Compound	Space group	Case	Method	Remark	Result
ZnGaAlAs2O	Pmn21	(001) surface	ML-r2SCAN	-	ionization potential 5.22 eV
a-InSeS (atomic ratio In:Se:S = 17:61:22)	-	-	ML-r2SCAN with HSE06's shift	a learned potential made the glass; this method failed a lab check	estimated Tauc gap 1.39 eV